ML-r²SCAN predicts that Zn2(SO3)(SO4) (space group No. 2) has an electron effective mass of 0.76 m_e. ML-r²SCAN gives AlNbCl6 (space group No. 149) an electron effective mass of 7.8 m_e. ML-r²SCAN+rVV10 predicts that Mg3CdB16 (space group Pm) has an electron effective mass of 0.42 m_e. ML-r²SCAN+U predicts that FeYTeS6 (space group No. 163) has an electron effective mass of 2.9 m_e. ML-r²SCAN predicts that YTaNb2O6 (space group No. 38) has an electron effective mass of 1.41 m_e. ML-r²SCAN+U predicts that HfMnCrSbPd3O12 (space group P-1) has an electron effective mass of 2.02 m_e. ML-r²SCAN gives CaMgMo2O8 (space group I-4m2) an electron effective mass of 1.33 m_e. ML-r²SCAN+rVV10 gives C10H8FTiO4 (space group No. 2) an electron effective mass of 10.4 m_e.